At the ML-r2SCAN meta-GGA level, ZrPtNbZn [I-4m2, No. 119] shows a plasma frequency of 2.81 eV. At the ML-r2SCAN, from the Fermi surface level, In2C [P2, No. 3] shows a mean plasma frequency of 4.22 eV. According to ML-r2SCAN meta-GGA, Y2Co2In [Immm, No. 71] has a plasma frequency of 2.63 eV. At the ML-r2SCAN meta-GGA level, Nb9As2S10 [P-62m, No. 189] shows a plasma frequency of 1.69 eV. At the ML-r2SCAN meta-GGA level, Co2Sc [Fmmm, No. 69] shows a plasma frequency of 3.24 eV. According to ML-r2SCAN meta-GGA, NiZr3 [I4/mmm, No. 139] has a plasma frequency of 3.41 eV. According to ML-r2SCAN meta-GGA, Sr14ZnSn [Amm2, No. 38] has a plasma frequency of 1.43 eV. According to ML-r2SCAN, from the Fermi surface, Ta4Ti3Mn6V26 [Cm, No. 8] has a mean plasma frequency of 1.96 eV.